Surrogate-model predictions for known or invented materials (not first-principles results):

| Compound | Method | Remark | Unrelaxed work of separation [J/m²] |
|---|---|---|---|
| largely disordered AuLa on an a-SiO₂ substrate | ML-r2SCAN meta-GGA | a learned potential made the glass | 2.63 |
| Hf₃Ni on an a-ZrO₂ substrate, with 7 interfacial O atoms per nm² | ML-r2SCAN meta-GGA | a learned potential made the glass | 3.79 |